{"compound": "Rh5V", "space_group": "P4/mmm", "method": "ML-r²SCAN", "ω_p [eV]": 6.20}
{"compound": "La5LuP6", "space_group": "C2/m", "method": "ML-r2SCAN+rVV10", "ω_p [eV]": 0.59}
{"compound": "Au2NdPt4", "space_group": "Cmcm", "method": "ML-r²SCAN", "ω_p [eV]": 3.42}
{"compound": "MnV9InNiS16", "space_group": "P23", "method": "ML-r²SCAN", "ω_p [eV]": 0.57}
{"compound": "dichromium carbide (Cr2C)", "space_group": "P-31m", "method": "ML-r²SCAN", "ω_p [eV]": 2.14}
{"compound": "Ca6PtTe2", "space_group": "P2/c", "method": "ML-r2SCAN+rVV10", "ω_p [eV]": 1.50}
{"compound": "CGa2MoPt", "space_group": "I-43m", "method": "ML-r²SCAN", "ω_p [eV]": 2.78}
{"compound": "Ag3Ca2HfPd4", "space_group": "P-4m2", "method": "ML-r²SCAN", "ω_p [eV]": 3.64}
{"compound": "AsNb2Se15Ta3", "space_group": "P-3m1", "method": "ML-r2SCAN+rVV10", "ω_p [eV]": 1.76}
{"compound": "IrRhSiY", "space_group": "F-43m", "method": "ML-r²SCAN", "ω_p [eV]": 4.22}
{"compound": "Ca5N15S27Sb18", "space_group": "I-4m2", "method": "ML-r²SCAN", "ω_p [eV]": 1.05}
{"compound": "ZnAl4", "space_group": "I4/mmm", "method": "ML-r²SCAN", "ω_p [eV]": 9.91}